Estimated by a model fitted to DFT

formula  space group  case  method  remark  result
zinc-blende BAs  -  first-neighbour pair formed by the P_B substitutional defect and F at an interstitial site  ML-estimated HSE06  -  binding energy (positive if they attract) (P_B(0) + F_i(-1) → P_B–F_i(-1)) 0.53 eV
diamond  -  1NN complex of the Cu interstitial with In on the C sublattice  ML-HSE06  -  binding energy (attraction positive) for In_C(-1) + Cu_i(+1) → In_C–Cu_i(0) 1.75 eV
alpha-SnO  P4/nmm  nearest-neighbor pair of a N atom at an interstitial site and Cd replacing a Sn atom  estimated HSE06  -  binding energy (positive if they attract) (Cd_Sn(0) + N_i(+1) → Cd_Sn–N_i(+1)) 0.4 eV
α-Al2O3  R-3c  nearest-neighbour pair of the Sb-on-Al substitution and Y substituting for Al  surrogate HSE06  -  binding energy associated with Sb_Al(+2) + Y_Al(0) → Sb_Al–Y_Al(+2) 0.2 eV
ZnSe  -  interstitial Sn [0], zinc-blende  ML-predicted r2SCAN  -  energy barrier for diffusion (excluding formation) 0.69 eV
tetragonal SrTiO3  I4/mcm  first-neighbour pair formed by Mg substituting for Sr and one Ag atom in place of a host Sr atom  estimated HSE06  -  binding energy with pair and constituents neutral 0.02 eV
cuprite Cu2O  -  C atom at an interstitial site, q = +2  ML-estimated r2SCAN  -  migration barrier 1.11 eV
monoclinic ZrO2  -  complex of a Ti_Zr substitution and interstitial Co  ML-HSE06  shallow levels aren't counted  transition level above valence band (-1/-2) 4.95 eV
4H-SiC  P63mc  As on the C site next to a V_Si vacancy  ML-predicted HSE06  -  binding energy (attraction positive) for As_C(+1) + v_Si(-3) → As_C–v_Si(-2) 3.88 eV
rutile GeO2  P42/mnm  K_Ge-V_O pair  ML-HSE06  -  binding energy (positive if they attract) (between neutral defects) 6.12 eV
h-BN  P63/mmc  nearest-neighbour pair of substitutional C on the N site and an interstitial Li atom  surrogate HSE06  -  binding energy (positive if they attract) (C_N(-1) + Li_i(+1) → C_N–Li_i(0)) 1.8 eV
wurtzite GaN  -  Li on Ga's site next to interstitial Ni  ML-HSE06  -  binding energy, neutral complex from neutral partners 4.27 eV
fluorite CeO2  -  Be_i interstitial beside a V_O vacancy  ML-estimated HSE06  -  binding energy of the +4 complex -0.33 eV
rutile SnO2  -  C on O's site next to interstitial F  ML-estimated HSE06  -  fixed-charge binding energy for C_O(+4) + F_i(0) → C_O–F_i(+4) 2.02 eV
alpha-quartz SiO2  -  vacancy of Si next to interstitial K  ML-predicted HSE06  shallow levels aren't counted  -2/-3 level relative to the VBM 5.34 eV
wurtzite AlN  P63mc  first-neighbour pair formed by Y substituting for Al and Fe occupying one Al site  ML-HSE06  shallow levels aren't counted  CBM-referenced depth of ε(+1/0) 5.05 eV
β-Ga2O3  -  complex of Cl substituting for O and a Ni atom at an interstitial site  surrogate HSE06  -  neutral-state association energy 0.08 eV
monoclinic HfO2  -  B on Hf's site next to Sn on Hf's site  estimated HSE06  -  binding energy (positive if they attract) (B_Hf(+2) + Sn_Hf(0) → B_Hf–Sn_Hf(+2)) 0.4 eV
fluorite CaF2  -  complex of substitutional N on the F sublattice and interstitial H  estimated HSE06  -  pair binding energy at total charge -1 3.95 eV
zircon-type HfSiO4  -  Cu on Si's site next to Sn on Si's site  ML-HSE06  -  pair binding energy (Cu_Si(0) + Sn_Si(0) → Cu_Si–Sn_Si(0)) 0.21 eV
Y3Al5O12  -  interstitial Be [+2], garnet  ML-predicted HSE06  -  migration barrier 0.87 eV
Si  -  C interstitial with charge +2, diamond-cubic  ML-r2SCAN  -  migration energy 0.84 eV
zinc-blende GaP  F-43m  calcium replacing a gallium atom paired with a chromium interstitial  ML-estimated HSE06  -  binding energy (positive if they attract) (Ca_Ga(-1) + Cr_i(0) → Ca_Ga–Cr_i(-1)) 0.24 eV
molybdenite (MoS2)  P63/mmc  Cu_Mo-Fe_i complex  estimated HSE06  shallow levels aren't counted  transition level for 0/-1 relative to the VBM 0.45 eV